Machine-learning estimates, not calculations

Q: What does surrogate DFT-HSE06 give for a beryllium-on-hafnium substitution complexed with an yttrium-on-hafnium substitution in polar orthorhombic hafnium(IV) oxide in Pca21, #29?
A: The E_bind (energy cost of separating the pair) for Fermi energy at mid-gap is -0.04 eV.

Task: estimate the surrogate DFT-HSE06 result for C on In's site next to interstitial Ni in bixbyite In2O3 in Ia-3 (remark: shallow levels aren't counted).
Answer: (3+/2+) defect level above the top of the valence band 1.69 eV

Task: estimate the surrogate DFT-HSE06 result for Al on Mg's site next to interstitial Li in MgO in Fm-3m.
Answer: E_bind (energy cost of separating the pair) for Fermi energy at mid-gap -0.37 eV

Task: estimate the estimated DFT-HSE06 result for a gallium-on-zirconium substitution complexed with potassium at an interstitial site in baddeleyite (zirconium(IV) oxide).
Answer: E_bind (energy cost of separating the pair) for Ga_Zr (q = -1) + K_i (q = -1) ⇌ (Ga_Zr-K_i) (q = -2) 0.85 eV

Q: What does estimated DFT-HSE06 give for a sulfur-on-nitrogen substitution complexed with sodium at an interstitial site in wurtzite aluminium nitride?
A: The E_bind (energy cost of separating the pair) for neutral pair from neutral constituents is 1.02 eV.

Task: estimate the surrogate DFT-HSE06 result for a lutetium-on-gallium substitution complexed with an oxygen-on-nitrogen substitution in α-gallium mononitride.
Answer: E_bind (energy cost of separating the pair) for Lu_Ga (q = 0) + O_N (q = +1) ⇌ (Lu_Ga-O_N) (q = +1) 0.39 eV

Q: What does surrogate DFT-r2SCAN give for Pd_i diffusion in β-trisilicon tetranitride (1+ charge state)?
A: The migration barrier is 0.24 eV.

Task: estimate the ML-DFT-HSE06 result for Be on Si's site next to N on Si's site in 4H-SiC in P63mc (remark: shallow levels aren't counted).
Answer: (+/0) defect level above the top of the valence band 0.02 eV